Machine-learning estimates, not calculations

3C-SiC, S at the C position complexed with Cl at the C position / surrogate HSE06 hybrid DFT / complex binding energy (energy released on pairing) for n-type limit, EF = Ec: 0 eV